ML-r2SCAN meta-GGA gives BaRuMoSi₂ (space group I4̄m2, no. 119) a spectral width of the hyperbolic regime of 0.000 eV.
ML-r2SCAN meta-GGA predicts that Cr₂Ni₂Ga (space group P4/mbm, no. 127) has a spectral width of the hyperbolic regime of 0.000 eV.
ML-r2SCAN meta-GGA predicts that MgRh (space group P4/mmm, no. 123) has a spectral width of the hyperbolic regime of 0.000 eV.
ML-r2SCAN meta-GGA predicts that MgRhCuZn (space group Pmmm) has a spectral width of the hyperbolic regime of 0.000 eV.
ML-r²SCAN+rVV10 gives Ni6Ag2As3P3 (space group I41/a) a spectral width of the hyperbolic regime of 0.000 eV.
ML-r2SCAN meta-GGA predicts that Cr9NiGe2 (space group P-31m) has a spectral width of the hyperbolic regime of 0.000 eV.
ML-r2SCAN meta-GGA predicts that Nb₃CuC (space group Cmcm, no. 63) has a spectral width of the hyperbolic regime of 0.000 eV.
ML-r2SCAN meta-GGA predicts that Sr₃CaHf₄Mn₄ (space group I4mm, no. 107) has a spectral width of the hyperbolic regime of 0.000 eV.
ML-r2SCAN meta-GGA predicts that Ti₈Co₂Rh (space group P4₂/nnm, no. 134) has a spectral width of the hyperbolic regime of 0.000 eV.
ML-r2SCAN meta-GGA predicts that Sr2Ru2Ga2La (space group C2/m) has a spectral width of the hyperbolic regime of 0.000 eV.
ML-r2SCAN meta-GGA gives RuPt₆Rh₁₅W₂ (space group P3m1, no. 156) a spectral width of the hyperbolic regime of 0.000 eV.
ML-r2SCAN meta-GGA gives Zr₅In₂Se₂ (space group Cmce, no. 64) a spectral width of the hyperbolic regime of 0.000 eV.
ML-r2SCAN meta-GGA predicts that YAu₃ (space group I4/mmm, no. 139) has a spectral width of the hyperbolic regime of 0.000 eV.
ML-r2SCAN meta-GGA predicts that Pt5SnP (space group P4/mmm) has a spectral width of the hyperbolic regime of 0.000 eV.
ML-r2SCAN meta-GGA gives K₂Cr₃Te₆ (space group C2/m, no. 12) a spectral width of the hyperbolic regime of 0.039 eV.
ML-r2SCAN meta-GGA gives Pd₂Ir₃Sb₈ (space group C2/m, no. 12) a spectral width of the hyperbolic regime of 0.000 eV.
ML-r2SCAN meta-GGA predicts that Zn₄Pt₂Au₃ (space group C2/m, no. 12) has a spectral width of the hyperbolic regime of 0.000 eV.
ML-r2SCAN meta-GGA predicts that Au3Zn8In (space group P3m1) has a spectral width of the hyperbolic regime of 0.000 eV.
ML-r2SCAN meta-GGA predicts that Y₅WSe₄ (space group I4/m, no. 87) has a spectral width of the hyperbolic regime of 0.000 eV.
ML-r2SCAN meta-GGA predicts that Sc₅MgAl₆ (space group Immm, no. 71) has a spectral width of the hyperbolic regime of 0.000 eV.
ML-r2SCAN meta-GGA gives HfTiNb₂C₄ (space group P2/m, no. 10) a spectral width of the hyperbolic regime of 0.000 eV.
ML-r2SCAN meta-GGA predicts that Ti₆Ga₆Si₂Ge₂IrRu (space group R3̄m, no. 166) has a spectral width of the hyperbolic regime of 0.000 eV.
ML-r2SCAN meta-GGA gives Pr₅Ga₆Ni₅Pd₄ (space group I4₁/amd, no. 141) a spectral width of the hyperbolic regime of 0.000 eV.
ML-r2SCAN meta-GGA gives AgGe4MoPd (space group Cmcm) a spectral width of the hyperbolic regime of 0.000 eV.